Estimated by a model fitted to DFT

## β-Si3N4, O atom at an interstitial site beside I in place of one N atom
ML-HSE06 results
remark: shallow levels aren't counted
transition level for 0/-2 relative to the VBM: 4.69 eV

## bixbyite In2O3 (Ia-3), first-neighbour pair formed by one Mo atom in place of a host In atom and an extra Na atom between lattice sites
ML-estimated HSE06 results
remark: shallow levels aren't counted
ε(+3/+2) above the valence band maximum: 1.98 eV

## 2H-WS2 (P63/mmc), F at a site normally held by S adjacent to the W vacancy
ML-estimated HSE06 results
remark: shallow levels aren't counted
-1/-2 thermodynamic level (from VBM): 0.92 eV

## α-Al2O3, first-neighbour pair formed by a single Cl interstitial and Fe occupying one Al site
ML-HSE06 results
remark: shallow levels aren't counted
ε(+2/+1) − E_V: 0.7 eV

## silicon, nearest-neighbor pair of selenium at a silicon site and fluorine in place of one silicon atom
ML-estimated HSE06 results
remark: shallow levels aren't counted
E(+2/+1) − E_VBM: 0.16 eV

## diamond (C), vanadium interstitial defect paired with substitutional Ge
ML-predicted HSE06 hybrid DFT results
remark: shallow levels aren't counted
(+1/+2) defect level above the top of the valence band: 1.71 eV

## 4H-SiC, nearest-neighbour configuration of one N atom in place of a host C atom and Cl at a site normally held by Si
ML-estimated HSE06 results
remark: shallow levels aren't counted
+3/+2 thermodynamic level (from VBM): 0.29 eV

## 2H-MoS2 (P63/mmc), H_i-Mn_i pair
ML-estimated HSE06 results
remark: shallow levels aren't counted
+1/0 level, VBM-referenced: 1.09 eV

## SiGe, ordered as zinc blende (the real alloy is random), Zn substituting for Ge next to a V_Ge vacancy
surrogate HSE06 results
remark: shallow levels aren't counted
ε(0/-1) − E_V: 0.06 eV

## monoclinic ZrO2, In substituting for Zr next to C on the Zr sublattice
ML-predicted HSE06 results
remark: shallow levels aren't counted
ε(-1/-3) above the valence band maximum: 4.32 eV

## germanium, N at a site normally held by Ge and Ti on the Ge sublattice side by side
ML-estimated HSE06 results
remark: shallow levels aren't counted
transition level above valence band (+1/0): 0.21 eV

## Si2N2O (Cmc21), Al on Si's site next to In on Si's site
ML-estimated HSE06 results
remark: shallow levels aren't counted
thermodynamic charge transition level (+1/0) from the valence band: 0.17 eV